1. MnGa2PoS3 (P1): ML-r2SCAN and HSE06 absolute value of the hydrostatic piezoelectric charge coefficient 3.35 pC/N
2. Cu6NbVS8 (P-4m2): ML-r²SCAN absolute value of the hydrostatic piezoelectric charge coefficient 0.03 pC/N
3. MnGa2TeS3 (P1): ML-r2SCAN and HSE06 absolute value of the hydrostatic piezoelectric charge coefficient 0.88 pC/N
4. BaSr(CO3)2 (P321): ML-r²SCAN absolute value of the hydrostatic piezoelectric charge coefficient 0.01 pC/N